amorphous SiO2/HfO2 with an oxide layer of 75% Dy and 25% Ho by ML-DFT (r2SCAN) (remark: a learned potential made the glass; this method failed a lab check; the HfO2 is largely crystalline) -> ΔVT -0.374 V
amorphous SiO2–HfO2 dielectric stack incorporating a layer of Yb–Ce–O with cation fractions of 75% Yb and 25% Ce by ML-DFT (r2SCAN) (remark: a learned potential made the glass; this method failed a lab check; the HfO2 is largely crystalline) -> ΔVT -0.298 V
amorphous SiO2/HfO2 with a mixed-oxide dipole layer (50% Be, 50% Tm, 10.9×10¹⁴ cations/cm²) by ML-DFT (r2SCAN) (remark: a learned potential made the glass; this method failed a lab check; the HfO2 is largely crystalline) -> ΔVT -0.133 V
amorphous SiO2–HfO2 dielectric stack incorporating a layer of Ba–Ge–O with cation fractions of 75% Ba and 25% Ge by ML-DFT (r2SCAN) (remark: a learned potential made the glass; this method failed a lab check; the HfO2 is largely crystalline) -> ΔVT -1.127 V
amorphous SiO2–HfO2 dielectric stack incorporating a layer of Ti–Lu–O with cation fractions of 75% Ti and 25% Lu by ML-DFT (r2SCAN) (remark: a learned potential made the glass; this method failed a lab check; the HfO2 is largely crystalline) -> ΔVT -0.063 V
amorphous SiO2–HfO2 dielectric stack incorporating a layer of La–Th–O with cation fractions of 50% La and 50% Th by ML-DFT (r2SCAN) (remark: a learned potential made the glass; this method failed a lab check; the HfO2 is largely crystalline) -> ΔVT -0.515 V
amorphous SiO2–HfO2 dielectric stack incorporating a layer of Po–B–O with cation fractions of 75% Po and 25% B by ML-DFT (r2SCAN) (remark: a learned potential made the glass; this method failed a lab check; the HfO2 is largely crystalline) -> ΔVT -0.895 V
amorphous SiO2–HfO2 dielectric stack incorporating a layer of Sm–Ti–O with cation fractions of 75% Sm and 25% Ti by ML-DFT (r2SCAN) (remark: a learned potential made the glass; this method failed a lab check; the HfO2 is largely crystalline) -> ΔVT -0.363 V
amorphous SiO2–HfO2 dielectric stack incorporating a layer of In–Ga–O with cation fractions of 50% In and 50% Ga by ML-DFT (r2SCAN) (remark: a learned potential made the glass; this method failed a lab check; the HfO2 is largely crystalline) -> ΔVT -0.038 V
amorphous SiO2–HfO2 dielectric stack incorporating a layer of Gd–Be–O with cation fractions of 75% Gd and 25% Be by ML-DFT (r2SCAN) (remark: a learned potential made the glass; this method failed a lab check; the HfO2 is largely crystalline) -> ΔVT -0.352 V
amorphous SiO2–HfO2 dielectric stack incorporating a layer of Sn–Ta–O with cation fractions of 75% Sn and 25% Ta by ML-DFT (r2SCAN) (remark: a learned potential made the glass; this method failed a lab check; the HfO2 is largely crystalline) -> ΔVT -0.092 V
amorphous SiO2–HfO2 dielectric stack incorporating a layer of La–W–O with cation fractions of 75% La and 25% W by ML-DFT (r2SCAN) (remark: a learned potential made the glass; this method failed a lab check; the HfO2 is largely crystalline) -> ΔVT -0.503 V
amorphous SiO2–HfO2 dielectric stack incorporating a layer of Dy–Zr–O with cation fractions of 50% Dy and 50% Zr by ML-DFT (r2SCAN) (remark: a learned potential made the glass; this method failed a lab check; the HfO2 is largely crystalline) -> ΔVT -0.233 V
amorphous SiO2/HfO2 with an oxide layer of 75% Gd and 25% Sr by ML-DFT (r2SCAN) (remark: a learned potential made the glass; this method failed a lab check; the HfO2 is largely crystalline) -> ΔVT -0.671 V
amorphous SiO2/HfO2 with an oxide layer of 75% Li and 25% Pb by ML-DFT (r2SCAN) (remark: a learned potential made the glass; this method failed a lab check; the HfO2 is largely crystalline) -> ΔVT -0.993 V
amorphous SiO2–HfO2 dielectric stack incorporating a layer of Ac–Ti–O with cation fractions of 75% Ac and 25% Ti by ML-DFT (r2SCAN) (remark: a learned potential made the glass; this method failed a lab check; the HfO2 is largely crystalline) -> ΔVT -0.493 V
amorphous SiO2–HfO2 dielectric stack incorporating a layer of Dy–Sn–O with cation fractions of 75% Dy and 25% Sn by ML-DFT (r2SCAN) (remark: a learned potential made the glass; this method failed a lab check; the HfO2 is largely crystalline) -> ΔVT -0.311 V
amorphous SiO2–HfO2 dielectric stack incorporating a layer of Ce–Po–O with cation fractions of 50% Ce and 50% Po by ML-DFT (r2SCAN) (remark: a learned potential made the glass; this method failed a lab check; the HfO2 is largely crystalline) -> ΔVT -0.709 V
amorphous SiO2–HfO2 dielectric stack incorporating a layer of Tb–Cs–O with cation fractions of 75% Tb and 25% Cs by ML-DFT (r2SCAN) (remark: a learned potential made the glass; this method failed a lab check; the HfO2 is largely crystalline) -> ΔVT -0.761 V
amorphous SiO2/HfO2 with an oxide layer of 75% C and 25% V by ML-DFT (r2SCAN) (remark: a learned potential made the glass; this method failed a lab check; the HfO2 is largely crystalline) -> ΔVT -0.446 V
amorphous SiO2–HfO2 dielectric stack incorporating a layer of Ac–Sn–O with cation fractions of 50% Ac and 50% Sn by ML-DFT (r2SCAN) (remark: a learned potential made the glass; this method failed a lab check; the HfO2 is largely crystalline) -> ΔVT -0.401 V
amorphous SiO2–HfO2 dielectric stack incorporating a layer of Tc–Th–O with cation fractions of 75% Tc and 25% Th by ML-DFT (r2SCAN) (remark: a learned potential made the glass; this method failed a lab check; the HfO2 is largely crystalline) -> ΔVT -0.233 V
amorphous SiO2/HfO2 with an oxide layer of Tb, at 3.6×10¹⁴ cations/cm² by ML-DFT (r2SCAN) (remark: a learned potential made the glass; this method failed a lab check; the HfO2 is largely crystalline) -> ΔVT -0.410 V
amorphous SiO2–HfO2 dielectric stack incorporating a layer of Y–Mg–O with cation fractions of 75% Y and 25% Mg by ML-DFT (r2SCAN) (remark: a learned potential made the glass; this method failed a lab check; the HfO2 is largely crystalline) -> ΔVT -0.390 V
amorphous SiO2/HfO2 with an oxide layer of 75% Te and 25% Ti by ML-DFT (r2SCAN) (remark: a learned potential made the glass; this method failed a lab check; the HfO2 is largely crystalline) -> ΔVT -0.784 V
amorphous SiO2/HfO2 with an oxide layer of 50% In and 50% Ta by ML-DFT (r2SCAN) (remark: a learned potential made the glass; this method failed a lab check; the HfO2 is largely crystalline) -> ΔVT -0.124 V
amorphous SiO2–HfO2 dielectric stack incorporating a layer of La–Nd–O with cation fractions of 50% La and 50% Nd by ML-DFT (r2SCAN) (remark: a learned potential made the glass; this method failed a lab check; the HfO2 is largely crystalline) -> ΔVT -0.621 V
amorphous SiO2/HfO2 with an oxide layer of 50% Dy and 50% W, at 3.6×10¹⁴ cations/cm² by ML-DFT (r2SCAN) (remark: a learned potential made the glass; this method failed a lab check; the HfO2 is largely crystalline) -> ΔVT -0.214 V
amorphous SiO2/HfO2 with an oxide layer of 75% Zr and 25% Gd by ML-DFT (r2SCAN) (remark: a learned potential made the glass; this method failed a lab check; the HfO2 is largely crystalline) -> ΔVT -0.167 V
amorphous SiO2–HfO2 dielectric stack incorporating a layer of Be–Sm–O with cation fractions of 75% Be and 25% Sm by ML-DFT (r2SCAN) (remark: a learned potential made the glass; this method failed a lab check; the HfO2 is largely crystalline) -> ΔVT -0.114 V
amorphous SiO2–HfO2 dielectric stack incorporating a layer of Ce–Sr–O with cation fractions of 50% Ce and 50% Sr by ML-DFT (r2SCAN) (remark: a learned potential made the glass; this method failed a lab check; the HfO2 is largely crystalline) -> ΔVT -0.732 V
amorphous SiO2/HfO2 with an oxide layer of 50% Bi and 50% Mo by ML-DFT (r2SCAN) (remark: a learned potential made the glass; this method failed a lab check; the HfO2 is largely crystalline) -> ΔVT -0.491 V